ML estimates for possibly hypothetical materials:

When Er2 Rh1 Si3 (space group Fddd) is calculated with ML-r2SCAN, the Debye temperature is 381 K. We ran ML-r2SCAN on Cr6 Ge2 Ta1 W2 (space group P4<sub>2</sub>/nnm) and found that its cohesive energy is 4.71 eV/atom. We ran ML-r2SCAN on Ca2 Eu1 H6 (space group P4/mmm) and found that its reflectance (dip in reflectance) is 7.9 %. When Ag1 Hf1 Sc2 (space group P4mm) is calculated with ML-r2SCAN, the reflectance (dip in reflectance) is 48.6 %.